Output of a DFT surrogate for known or invented materials

ML-HSE06 run on orthorhombic zinc silicate (#62), F substitutional on O (remark: further charges may be stable) finished: transition level above valence band (+1/0) = 4.56 eV
ML-r2SCAN run on hexagonal Sn2Sc6P (#189) finished: plasma frequency = 2.05 eV
ML-r²SCAN+rVV10 run on monolayer Bi2Te3 on TaS2 finished: unrelaxed work of separation = 0.29 J/m²
ML-HSE06 run on 55.8SiO2-38.9MgO-5.3Ta2O5 glass (mol%) (remark: a learned potential made the glass) finished: estimated gap with tail states = 5.32 eV
ML-r²SCAN+rVV10 run on P2/c indium niobate (010) covered by Pnma platinum silicide (100) (remark: this method failed a lab check) finished: work of separation = 1.74 J/m²
ML-r²SCAN+rVV10 run on R-3m RbLaS2(0001) covered by Fd-3m NdMg2(111) (remark: this method failed a lab check) finished: work of separation = 0.21 J/m²
ML-r2SCAN run on trigonal Al5N9 (#164) finished: estimated band gap = 0.46 eV
ML-r²SCAN+rVV10 on a learned potential's paths run on monoclinic SrGeTe2 (#6), Sr vacancy (v_Sr) diffusion, ion charge: 2, path: the easiest finished: migration barrier = 1.22 eV